# Learned estimates of DFT results for possibly hypothetical materials (not first-principles results)

crystal  symmetry  case  method  remark  result
OsIn2  Pnnm  -  ML-r2SCAN  -  hole effective mass along the c axis 0.5 m₀
P$\bar{3}$m1 Ag$_{2}$F(01$\bar{1}$1)/C2/m AlNbO$_{4}$(110)  -  -  ML-r2SCAN+rVV10  -  potential step due to the interface dipole -0.6 eV
tetragonal IrNi$_{2}$Re  P4/mmm  -  ML-r2SCAN  -  ρ$_{0λ}$ along the best axis 6.1 ×10⁻¹⁶ Ω m²
tetragonal RhNi$_{2}$Cu$_{2}$FeNbZr  P4mm  -  ML-r2SCAN  -  Pugh's ratio B/G 3.2
monoclinic Ba$_{13}$Sr$_{3}$Bi$_{2}$As$_{2}$Pt$_{4}$  P2$_{1}$/m  -  ML-r2SCAN  -  cohesion energy calculated with SO coupling 3.4 eV atom⁻¹
Ga7Co15As3O37  P2/m  neutral Co vacancy, Co-rich  ML-r2SCAN+U  -  change in total magnetic moment -0.1 μB
orthorhombic VSrO$_{3}$Cl  Pnma  -  ML-r2SCAN shifted to the HSE06 gap  -  direct optical absorption onset E$_{onset}$ at 1 μm⁻¹ 3.9 eV
LiAg2AsSeS3  P1  -  ML-r2SCAN  -  average volume per atom 23 Å3/atom
SbAsSe3  C2/m  at 300 K  ML-r2SCAN+rVV10  -  frequency at 50% cumulative lattice thermal conductivity 30 cm-1
trigonal Nb$_{5}$Mg$_{3}$In  P3m1  -  ML-r2SCAN  -  D$_{calc}$ 6.1 g/cc
orthorhombic Mo$_{6}$Co$_{3}$FeAl$_{4}$  Fmmm  -  ML-r2SCAN  -  Young's modulus 267 GPa
Im-3m Na(111) on P4/mmm TiAl(101)  -  -  ML-r2SCAN+rVV10  -  shortest nearest-neighbor distance across the interface 3.0 Å
C12H21FO3  P-1  -  ML-r2SCAN+rVV10 shifted to the HSE06 gap  -  estimated absorption onset energy minus bandgap 0.12 eV
K3TlCr3Pt2Se15  P2  at 300 K  ML-r2SCAN  -  polycrystalline lattice thermal conductivity (100 nm grain size) 0.5 W/mK
BaPr2CuO5  No. 127  -  ML-r2SCAN shifted to the HSE06 gap  -  refractive index at 589 nm for light polarized along c 2.1
cubic Ga$_{2}$Si$_{2}$O$_{7}$  Fd$\bar{3}$m  point defect $\mathrm{H_{i}}$  ML-r2SCAN, against HSE06's band edges  -  deepest defect transition level, from the nearer of the VBM and CBM 0.7 eV
orthorhombic PtMn$_{2}$Mg$_{3}$Y$_{3}$  Pmc2$_{1}$  -  ML-r2SCAN  -  cohesive energy (E$_{coh}$) 3.6 eV atom⁻¹
monoclinic Al$_{2}$Bi$_{2}$BaO$_{7}$  C2  -  ML-r2SCAN  -  r2SCAN band gap before spin-orbit correction 3.7 eV
Ba4Fe6CoSbO16  Cmmm  -  ML-r2SCAN+U  -  κ$_{L}$,min 1.2 W/mK
trigonal Hf$_{3}$ZrC$_{2}$Se$_{2}$  P3m1  -  ML-r2SCAN  -  imaginary dielectric function ε$_{2}$ (interband only) at 3 eV 7.4
(101)-oriented orthorhombic Al$_{3}$NS$_{3}$ surface  Pnma  -  ML-r2SCAN  -  mean tensile surface stress (τ$_{11}$ + τ$_{22}$)/2 0.2 N/m
Rb3MnTlBr6  P2/m  at 300 K  ML-r2SCAN+U+rVV10  -  lattice component of thermal conductivity (κ$_{l}$) 0.4 W/mK
triclinic Mg$_{3}$Pt$_{5}$  P1  -  ML-r2SCAN  -  average volume per atom 16 Å3/atom
CuPd(110) on TaN-ended Ta2N(−12−11) (ε-Fe2N structure)  -  -  ML-r2SCAN+rVV10  this method failed a lab check  work of adhesion (limited to the metal's work of cohesion) 3.9 J/m^2